Predictions of a model fitted to DFT for materials that may not exist:

ML-r2SCAN+rVV10 run on Nb2Te bilayer (remark: this method failed a lab check) finished: ideal work of separation = 0.52 J m⁻²